Compound & Symmetry & System & Theory & Remark & Result \\
\hline
Y$_8$MnIn$_4$B$_3$S$_{20}$ & Cmc2$_1$, #36 & - & ML-r2SCAN meta-GGA & - & estimated energy gap 0.46 eV \\
cubic PbTiO$_3$ (110)/cubic KCl (100) heterointerface & - & - & ML-r²SCAN+rVV10 with HSE06 band edges & - & VBM of the film relative to the substrate 1.52 eV \\
Sn7GeTe2SeS3 & C2/m & - & ML-r²SCAN+rVV10 & - & compression modulus 49.0 GPa \\
CeZn$_2$Sc$_2$Co & I4/mmm, #139 & - & ML-DFT (PBEsol) & - & compression modulus 81 GPa \\
ordered MoSe$_{1.5}$S$_{0.5}$ & P3m1, #156 & hydrogen interstitial defect ($\mathrm{H_{i}}$) & ML-DD-RSH-CAM & further charges may be stable & (+1/0) thermodynamic transition level above the valence band edge 1.00 eV \\
orthorhombic ZnSb (010)/chalcopyrite AgGaTe$_2$ (110) heterointerface & - & - & ML-r²SCAN+rVV10 with HSE06 band edges & - & VBM of the film relative to the substrate 0.44 eV \\
ZrRuP$_2$ & Pbcn, #60 & neutral zirconium vacancy ($\mathrm{V_{Zr}}$), Zr-rich conditions & ML-r2SCAN meta-GGA & - & defect formation energy 3.86 eV \\
Bi$_4$As$_2$Se$_3$ & P$\bar{3}$m1, #164 & calcium substituting for bismuth ($\mathrm{Ca_{Bi}}$) & an ML model of the study of a defect (r²SCAN+rVV10, against HSE06's band edges) & further charges may be stable & formation energy of the defect with the Fermi level at mid-gap, under growth conditions that favour it 0.72 eV \\
tetragonal Hf$_3$Si$_2$ (100)/cubic Ag$_2$O (110) stack & - & - & ML-r²SCAN+rVV10 with HSE06 band edges & this method failed a lab check & n-type Schottky barrier height 0.05 eV \\
Be$_2$GeSiN$_4$ & I$\bar{4}$, #82 & nitrogen vacancy migration, ion charge: -3, path: the easiest & ML-r²SCAN on a learned potential's paths & - & E$_{mig}$ 2.73 eV \\
In2SnTe & I-42d & (110) surface & ML-RPBE & - & CO adsorption energy (RPBE) -0.06 eV \\
CdSi$_4$H$_2$Br & C2/m, #12 & - & ML-r²SCAN+rVV10 & - & estimated energy gap 1.52 eV \\
Y16Pt7Ge8 & Pm & - & ML-DFT (PBEsol) & - & compression modulus 90 GPa \\
trigonal CaO$_2$H$_2$ (0001)/6H SiC (10$\bar{1}$0) heterointerface, fit 3 & - & - & ML-r²SCAN+rVV10 with HSE06 band edges & - & VBM of the film relative to the substrate -2.46 eV \\
amorphous Sn59As22W9Ga10 oxide & - & - & ML-r²SCAN+rVV10 & a learned potential made the glass & formation energy per atom (E$_{form}$) -1.75 eV per atom \\
crystalline Mo$_3$AlC$_4$–HfSiO$_4$ interface, with 2 O/nm² at the interface & - & - & ML-r2SCAN meta-GGA & a learned potential made the glass & work of separation W$_{sep}$ without relaxation 1.69 J/m^2 \\